Learned estimates of DFT results for real and hypothetical materials.

Formula & Space group & Method & Shear modulus [GPa] \\
\hline
Mg$_{2}$RaP$_{2}$ & R3, #146 & ML-r2SCAN & 33.9 \\
AlAu$_{4}$Cu & Cmmm, #65 & ML-r2SCAN & 25.8 \\
LaMgPO & R-3m & ML-r2SCAN & 52 \\
Al$_{6}$Hf$_{8}$GeO$_{10}$ & P6$_{3}$/mmc, #194 & ML-r2SCAN+rVV10 & 110 \\
Sr$_{4}$C$_{7}$ & P2$_{1}$/c, #14 & ML-r2SCAN+rVV10 & 27.0 \\
BiCuS & P1 & ML-r2SCAN & 11.6 \\
V$_{3}$CuAs$_{2}$RhO$_{13}$ & C222, #21 & ML-r2SCAN & 61 \\
Mn$_{2}$NaKS$_{4}$O$_{16}$ & P1, #1 & ML-r2SCAN+U & 19.6 \\
ZrMgTe$_{2}$I$_{2}$ & P-3m1, #164 & ML-r2SCAN+D4 & 12.2 \\
Ga$_{3}$Zn$_{2}$Hf$_{12}$LaSi$_{11}$ & P-4m2, #115 & ML-r2SCAN & 89 \\
CsZr2(PO4)3 & R-3c & ML-LDA & 50 \\
Ir$_{2}$PdO$_{6}$ & Immm, #71 & ML-r2SCAN & 101 \\
AuGa$_{5}$Sb & P4/mmm, #123 & ML-r2SCAN & 9.4 \\
AgPdZrHf & P4mm, #99 & ML-r2SCAN & 57 \\
YHf3Sc6N9 & P3m1 & ML-r2SCAN & 161 \\
Zn$_{2}$PtSc$_{3}$ & P-3m1, #164 & ML-r2SCAN & 47.5 \\